# Predictions of a model fitted to DFT (not first-principles results)

ML-r2SCAN meta-GGA run on orthorhombic Al4AuBa [#63] finished: reflectance (633 nm) = 62.4 %
ML-r2SCAN meta-GGA run on orthorhombic Ga2InSb3 [#36] finished: bulk over shear modulus = 1.75
ML-r2SCAN meta-GGA run on rhombohedral Ir6CoFe8Mn [#160] finished: resistivity times mean free path = 15.8 ×10⁻¹⁶ Ω m²
ML-r2SCAN meta-GGA run on Co2MgZn4Sn3 [P-4m2] finished: longitudinal sound speed = 4.35 km/s
ML-r2SCAN meta-GGA run on tetragonal PtNiZr6 [#139] finished: interband ε2 (3 eV) = 13.0
ML-r2SCAN meta-GGA run on tetragonal CaC2 [#139], neutral calcium vacancy defect, calcium chemical potential at its upper limit finished: unrelaxed formation energy = 5.6 eV
ML-r2SCAN meta-GGA run on Sc3Tc2B4N3 [P63mc] finished: Young's modulus = 425 GPa
ML-r2SCAN+rVV10 run on orthorhombic Mg10Te2Se3S9 [#52], at T = 300 K finished: median speed (heat carriers) = 2.53 km/s
ML-r2SCAN meta-GGA run on Ni2PdIn8 [P4/mmm] finished: lowest plasmon = 12.1 eV
ML-r2SCAN meta-GGA run on hexagonal In3RhPt2La3 [#189] finished: states at the Fermi level = 0.76 per eV per atom
ML-r2SCAN meta-GGA run on Sr2ZrZnHg2Se7 [Imm2] finished: ionic permittivity = 16.3
ML-r2SCAN+U run on orthorhombic NiRaO2 [#63], at T = 300 K finished: median speed (heat carriers) = 3.03 km/s
ML-r2SCAN meta-GGA run on tetragonal Al2VRh [#123] finished: interband ε2 (2 eV) = 22.4
ML-r2SCAN+rVV10 run on tetragonal Ba2KRbSb2 [#99] finished: distance to the next conduction band = 0.39 eV
ML-r2SCAN+U run on monoclinic Mo3ScS6O24 [#5] finished: largest atomic moment = 1.88 μB
ML-r2SCAN meta-GGA run on MnRh2InB [P4/mmm] finished: interband ε2 (2 eV) = 17.5
ML-r2SCAN meta-GGA run on hexagonal Au7Zn12Sr2 [#174] finished: states at the Fermi level = 0.338 per eV per atom
ML-r2SCAN meta-GGA run on YbSc3 [Pmmn] finished: cohesive energy = 3.53 eV/atom
ML-r2SCAN meta-GGA run on Na4USi2Mo2O15 [P212121] finished: estimated least direct gap = 2.66 eV
ML-r2SCAN meta-GGA run on tetragonal CuYON [#129] finished: lowest plasma frequency = 0.46 eV
ML-r2SCAN shifted to the HSE06 gap run on Ba2BiO3F [P4/nmm] finished: estimated onset above band gap = 0.231 eV
ML-r2SCAN meta-GGA run on AgAu5As6 [C2/m] finished: width of hyperbolic range = 0.000 eV
ML-r2SCAN meta-GGA run on orthorhombic Ag3Co2FeGa6Sc8 [#71] finished: magnon bandwidth = 197 meV
ML-r2SCAN+rVV10 run on Zn2PN3(100) (Cmc2_1) on top of Sm2O2S(01-11) (P-3m1) finished: interface dipole = 0.40 eV